{"compound": "LaMgNi2Sn2", "space_group": "No. 164", "method": "ML-r2SCAN meta-GGA", "K_0 [GPa]": 88}